Estimated by a model fitted to DFT

Calculations on Se on the O site paired with Ta substituting for Hf in ferroelectric orthorhombic HfO2 with surrogate HSE06 (remark: shallow levels aren't counted) yield a thermodynamic charge transition level (+7/+5) from the valence band of 0.43 eV.

Calculations on Li_Si bound to a nearest-neighbour Si vacancy in charge state +1 in SiC (P63mc) (4H) with ML-predicted r2SCAN yield a diffusion barrier of 4.22 eV.